ML-r2SCAN meta-GGA predicts that ScCoGe (P4/nmm) has an elastic stiffness constant C66 of 93 GPa.

ML-r2SCAN meta-GGA gives La6PdAg2 (Amm2) an elastic stiffness constant C66 of 13 GPa.

ML-r2SCAN meta-GGA gives TaCrMnSi6 (I4mm) an elastic stiffness constant C66 of 187 GPa.

ML-r2SCAN meta-GGA gives RuNiAs (I-4m2) an elastic stiffness constant C66 of 87 GPa.